Surrogate-model predictions for possibly hypothetical materials (not simulated directly)

With ML-r²SCAN+rVV10 and r²SCAN, we obtain for Cr$_3$Sn$_2$Sb$_2$At$_3$Se$_8$ (P-3m1, No. 164) a total integrated IR intensity of 4543 km/mol.